Approximate values from a learned model for possibly hypothetical materials.

Calculations on LaPd2 in Fd-3m with ML-DFT-r2SCAN yield an estimated bandgap energy of 0.00 eV.
Calculations on trigonal ZnMn$_3$Nb$_2$O$_9$ in P3c1 with ML-r²SCAN+U yield an electron effective mass m* of 2.00 m_e.
With ML-DFT-r2SCAN, we obtain for monoclinic ScAl$_3$N$_4$ in Cm an electronic dielectric constant of 4.78.
With ML-r²SCAN+rVV10 with HSE06 band edges, we obtain for antisite As on the Se sublattice (As$_{\mathrm{Se}}$) in monoclinic Ti$_2$AsSeF$_9$ in P2$_1$/m (Δμ at the growth limit of lowest defect ΔH$_f$) (remark: further charges may be stable) a formation energy for E$_F$ in the middle of the band gap of 1.07 eV.
With ML-DFT-HSE06, we obtain for Al on Mg's site in Mg3HgO4 in Cmmm (remark: further charges may be stable) a (1+/0) thermodynamic transition level above the valence band edge of 2.13 eV.
With ML-DFT-r2SCAN, we obtain for takedaite (calcium orthoborate) a m$_h$* of 2.40 m_e.
Calculations on monoclinic Li$_3$Al$_{13}$O$_{21}$ in Cm with ML-DFT-r2SCAN yield an electron effective mass m* of 0.48 m_e.
With ML-r²SCAN+rVV10, we obtain for monoclinic SrNb$_2$O$_6$(101) on a monoclinic ZnSiO$_3$(100) substrate (remark: this method failed a lab check) a work of separation of 1.41 J/m².
With ML-r²SCAN+rVV10 with HSE06 band edges, we obtain for monolayer HfSe2 on IrTe2 (remark: this method failed a lab check) an E$_c$ − E$_F$ at the interface of 0.30 eV.
With ML-DFT-r2SCAN, we obtain for the interface between Sb and InAlP$_2$(001) a specific interface energy γ$_i$ of 0.57 J/m².
Calculations on the triclinic YSc$_5$P$_6$(101) surface in P-1 (from the bulk band edges) with ML-DFT-r2SCAN yield an ionization energy of 4.55 eV.
With ML-r²SCAN+rVV10 with HSE06 band edges, we obtain for cubic AlSb(110) contacted by trigonal Sb$_2$Te(0001), coincidence cell 3 (remark: this method failed a lab check) an E$_c$ − E$_F$ at the interface of 1.06 eV.
With ML-r²SCAN with HSE06 band edges, we obtain for Li incorporated on the Mg sublattice (Li$_{\mathrm{Mg}}$) in rhombohedral magnesium carbonate in R-3c (Δμ at the growth limit of lowest defect ΔH$_f$) (remark: further charges may be stable) a formation energy for E$_F$ in the middle of the band gap of -0.40 eV.
Calculations on amorphous Al$_2$O$_3$-SiO$_2$-TiO$_2$ (molar ratio 52.7:38.2:9.2) with ML-r²SCAN+rVV10 (remark: a learned potential made the glass) yield an elastic modulus (E) of 125 GPa.
Calculations on a film of tetragonal Ag$_4$SiO$_4$(110) on orthorhombic FeAs$_2$(010) with ML-r²SCAN+rVV10 with HSE06 band edges yield a valence band offset of the film with respect to the substrate of -0.29 eV.
With ML-r²SCAN+rVV10, we obtain for amorphous Si85Ti9Na6 oxide (remark: a learned potential made the glass) an elastic modulus (E) of 62 GPa.
With ML-HSE06 + SOC, we obtain for the AlAsSb (Sb fraction 0.8125)/In$_{0.6875}$Al$_{0.3125}$As$_{0.75}$Sb$_{0.25}$ interface, pseudomorphic on In$_{0.5625}$Al$_{0.4375}$As(110) (remark: this method failed a lab check) a valence band offset of the first layer with respect to the second layer of 0.04 eV.
With ML-DFT-r2SCAN, we obtain for the rhombohedral CaSiSb$_2$(10-14) surface in R-3m a WF of 4.06 eV.
Calculations on Sc4Rh2O9 in P6322 with ML-r²SCAN+U and HSE06 yield an electronic dielectric constant of 5.01.
Calculations on monoclinic LiHgAsS$_3$ in Cc with ML-DFT-HSE06 yield an electronic dielectric constant of 6.21.
With ML-r²SCAN with HSE06 band edges, we obtain for the interface between Zr$_6$FeAl$_2$ and ZnO(000-1) (remark: this method failed a lab check) an E$_c$ − E$_F$ at the interface of -0.12 eV.
Calculations on triclinic Th$_6$V$_4$W$_4$C$_3$S$_3$O$_{25}$ in P1 with ML-DFT-r2SCAN yield a shear modulus G of 64 GPa.
Calculations on the Ir(100)/single-layer ZrS$_3$ junction with ML-r²SCAN+rVV10 with HSE06 band edges (remark: this method failed a lab check) yield an E$_c$ − E$_F$ at the interface of 0.29 eV.
Calculations on monoclinic Fe$_2$Cu$_{12}$Mo$_3$O$_{18}$ in C2/m with ML-r²SCANh yield an electronic dielectric constant of 6.46.
With ML-r²SCAN+rVV10, we obtain for the Ag(111)/single-layer α-In$_2$Se$_3$ (tetrahedral In down) junction an unrelaxed work of adhesion of 0.55 J/m².
With ML-DFT-HSE06, we obtain for orthorhombic Na$_2$MnCl$_4$ in Pbam an estimated bandgap energy of 5.18 eV.
With ML-r²SCAN+rVV10, we obtain for triclinic CuAl$_5$S$_8$ in P1 an electron effective mass m* of 0.48 m_e.
Calculations on amorphous HfO$_2$-BaO-Al$_2$O$_3$ (molar ratio 47.7:38.6:13.6) with ML-DFT-r2SCAN (remark: a learned potential made the glass) yield a static k value of 13.9.
Calculations on a film of NiAl(110) on BaO-ended cubic perovskite-type BaTiO$_3$(001) with ML-r²SCAN+rVV10 with HSE06 band edges yield an E$_c$ − E$_F$ at the interface of 0.48 eV.
With ML-HSE06 with spin-orbit coupling where it matters, over all directions, we obtain for triclinic Na$_4$CoBiSbS$_6$ in P-1 an electron effective mass m* of 3.5 m_e.
With ML-DFT-r2SCAN, we obtain for tetragonal Co$_2$RuZnN in P4/mmm an estimated bandgap energy of 0.00 eV.
With ML-DFT-r2SCAN, we obtain for triclinic BaSc$_2$(TeO$_3$)$_4$ in P-1 (remark: without LO-TO splitting) a maximum zone-center phonon frequency (no LO-TO splitting) of 809 1/cm.